Estimates, from a fitted model

Each compound, then its ML-estimated χ [electronvolts]
CaCu2SnSe4 | 4.0
BaCe2SeTe3 | 3.4
CsI0.2Cl0.8 | 0.21
K4CaTi4O11 | 1.8
Zn1.8Sn0.2N2 | 3.9
SnH5OBr3P2 | 3.3
CsEuNi2F7 | 3.2